P4/mbm Hf3Si2(100) on R-3m Ge4As2Te7(0001); ML-r²SCAN+rVV10 with HSE06 band edges (remark: this method failed a lab check); n-type Schottky barrier 0.16 eV
Ni₃Sn₄(201̄)/trigonal germanium dioxide (101̄1) interface; ML-r²SCAN+rVV10 with HSE06 band edges (remark: this method failed a lab check); n-type Schottky barrier 1.40 eV